Wherever a method is named below, the value is a machine-learned estimate of what it would give, not a calculation or measurement. Some random noise has been added.

Turning to a single Ag interstitial in the first coordination shell of the C_i defect in SiGe, ordered as zinc blende (the real alloy is random), the ML-predicted HSE06 binding energy (neutral pair relative to its separate neutral parts, positive if bound) amounts to 1.1 eV.
With the ML-predicted HSE06 functional, the binding energy (separated minus paired, all defects neutral) for Be on the Si sublattice next to Sr occupying one Si site in silicon works out to 2.48 eV.
For a system consisting of a layer of Cu(001) on a substrate of rock salt-type ZrC(110) with 7.0 atoms/nm² of O sandwiched between them (remark: not checked against measurements), the ML-predicted r2SCAN relaxed work of separation is 1.6 J/m2.
The neutral complex binding energy that ML-predicted HSE06 assigns to the first-neighbour pair formed by an adsorbed Mo atom and an extra vanadium atom on the monolayer in monolayer MoSe2 is about 1.8 eV.
Result for an interface between Pt2Ge and Ge(001) containing Se substituting for Ge (remark: an idealized interface), ML-predicted r2SCAN level, segregation energy (negative when the best interface site is more stable than a site inside the semiconductor): -2.0 eV.
Using ML-predicted HSE06, we find that the defect binding energy (pair and separate parts all uncharged, positive means bound) for the nearest-neighbour pair of a single Cl atom replacing O and substitutional Te on the O site in quartz-type GeO2 is about -0.3 eV.
With ML-predicted r2SCAN+rVV10, the separation energy per unit area (after relaxation, impurity kept on the side that minimizes the energy) for a layer of Ag(111) on a substrate of calcium hexaboride-type YB6(111) with 9.2e14 H atoms per square centimetre sandwiched between them (remark: this method has passed no lab check, and failed one on pairs that react) is 1.0 J/m2.
For N occupying one Si site at the junction of La and Si(001) (remark: an idealized interface), the segregation energy (final minus initial energy as the dopant leaves the semiconductor interior for the best interface site) at the ML-predicted r2SCAN level of theory is -3.8 eV.
ML-predicted r2SCAN relaxed separation work for Be(0001)/fluorite-type NiSi2(110) with B at a coverage of 0.44 ML between film and substrate (remark: not checked against measurements): about 1.7 J/m².
For reference, the ML-predicted r2SCAN interfacial dopant segregation energy for a single Nb interstitial at the Si(111) face beneath a layer of Sc5Si3 (remark: an idealized interface) is -2.5 eV.
Note that the ML-predicted r2SCAN work of separation for the W(110)/rock salt-type TiC(110) interface with F at 1/2 monolayer coverage (remark: not checked against measurements) is 1.1 J/m2.
